compound  symmetry  method  estimated energy band gap [eV]
O6SrY2  P-31m  ML-QSGW  7.98
Au2CuPTe4  I-4  ML-HSE06  0.00
CaY4ReIr2AlH24  R3m  ML-HSE06  2.85
Bi2CdS4  Fd-3m  ML-HSE06  1.73
O11Se2V2  C2/c  ML-HSE06  3.70
Mo4O18SSeSr2  P-1  ML-GW (G0W0 from HSE06)  4.67
NaPZn  P63/mmc  ML-HSE06  1.77
C2F2Ge5  Cmcm  ML-HSE06  0.29
O8PuTlV2  C2/m  ML-HSE06  2.58
GaKTe2  I4/mcm  ML-HSE06  1.36
PaCl3·7H2O  P-1  ML-HSE06  4.22
As4BaPd6  P-6m2  ML-HSE06  0.00
C12H22F3OP  Cc  ML-HSE06  5.94
BaMg3Si4O12  C2  ML-DD-RSH-CAM with spin-orbit coupling  8.99
Al3CsS5  P21/c  ML-HSE06  4.62
Br16PbTi8  I-4  ML-HSE06  1.84
Br2Cu2I4Rh  C2/c  ML-HSE06  0.09
AgCdCl6Sc  P-31c  ML-HSE06  4.14
FLiBe (Li2BeF4)  Pnma  ML-HSE06  10.58
P2SiSr  I-42d  ML-HSE06+D3  1.60
Cd2SeTe3Zn2  C2  ML-HSE06  1.75
Br6CaScTl  P-3m1  ML-HSE06  3.85
MoN4Sr3  C2/c  ML-HSE06  3.05
CdBeS2  I-42d  ML-DD-RSH-CAM with spin-orbit coupling  4.13